Estimates, from a fitted model

Columns: ML-estimated elastic constant C11 [GPa]; ML-estimated Debye temperature [kelvin]; ML-estimated formation enthalpy [eV/atom]; ML-estimated shear modulus [GPa]; ML-estimated modulus of compression [gigapascals]
Ga0.4715V0.4715O = 251, 500, -2.2, 77, 160
Mo0.94Hf0.06 = 421, 430, -0.02, 118, 260
Ti3Mn7 = 213, 460, -0.28, 88, 140
AlPd3 (Pm-3m) = 222, 330, -0.66, 60, 170
Ni0.96Au0.04 = 258, 430, 0.00, 79, 190
LaAlCu2 = 120, 230, -0.33, 25.6, 73
Nb2FePb3O9 = 167, 320, -2.1, 49.4, 110
LaHo = 56, 160, -0.05, 18.7, 35
Al5Ge3 (I4/mcm) = 123, 350, -0.07, 35.6, 74
Ni2Ge = 233, 340, -0.31, 49.1, 180
BaLa3 = 30.3, 130, -0.02, 11.9, 18
Zr0.6Hf0.4Co2 = 253, 360, -0.38, 77, 180
Hf0.55La0.45O1.909 = 300, 450, -3.9, 89, 180
Zr54Co23Al23 = 185, 350, -0.46, 57, 120
Ti1.13Ni0.87 = 238, 410, -0.34, 66, 150
Mg0.97Mn0.03O2H2 = 158, 570, -1.9, 36.7, 41
Os0.4Fe0.6 = 430, 460, 0.06, 163, 280
Rb3GeF7 = 51, 240, -3.0, 13.2, 30
Nb0.7Mo0.3 = 305, 320, -0.08, 55, 200
Rb2HgS2 = 32.7, 140, -1.0, 8.4, 19
Nd0.92Sc0.08 (P63/mmc) = 55, 160, -0.06, 16.5, 33
MgSi2 = 112, 460, -0.03, 32.3, 63
PbMg0.24Nb0.76O3 (Pm-3m) = 160, 340, -2.3, 54, 100
Lu3Ni2Ag2F15 = 138, 300, -3.1, 32.1, 90
Mo0.1Cr22.9C6 (Fm-3m) = 265, 610, -0.10, 128, 150
CrNiPd = 246, 390, -0.04, 80, 180
Y2Si9NiS2 = 174, 500, -0.60, 58, 100
Na3Si3Ag2 = 61, 280, -0.08, 19.4, 37
V1.1Fe0.9 = 237, 480, -0.14, 84, 180
V1.64Mn1.36 (P63/mmc) = 204, 480, -0.25, 84, 140
CsBrCa5V2O10 = 105, 370, -3.0, 30.7, 63
Zn0.74Fe0.054Mn0.126Mg0.08Al1.99O4 = 289, 740, -3.1, 101, 210